{"compound": "Ge2Bi2P2Se13", "space_group": "P4/mmm", "method": "ML-r²SCAN+rVV10 and r²SCAN", "electron polaron mass [m0]": 0.4}
{"compound": "rhombohedral NaAg2PuBr6", "space_group": "No. 148", "method": "ML-r²SCAN+rVV10", "energy offset of the next same-spin conduction band [eV]": 0.0}
{"compound": "trigonal ordered Hf0.5Ti1.5S3", "space_group": "No. 163", "method": "ML-r2SCAN meta-GGA", "maximum phonon frequency [cm⁻¹]": 394}
{"compound": "LiYCu2Sn5S10", "space_group": "C2/m", "method": "ML-r2SCAN meta-GGA", "lattice vibrational free energy at 600 K [meV per atom]": -166}
{"compound": "cubic ZrNi2Pt", "space_group": "No. 225", "method": "ML-r2SCAN meta-GGA", "longitudinal wave speed cL [km/s]": 4.9}
{"compound": "rhombohedral SrLa3Ga8", "space_group": "No. 160", "method": "ML-r2SCAN meta-GGA", "reflectivity (450 nm) [%]": 62}
{"compound": "SrCrO4", "space_group": "Pmmm", "method": "ML-r2SCAN meta-GGA", "Debye velocity [km/s]": 2.8}
{"compound": "orthorhombic BaSmAuSSe2", "space_group": "No. 63", "method": "ML-r²SCAN and r²SCAN+rVV10", "electronic contribution to the polarizability [Å³ per formula unit]": 25}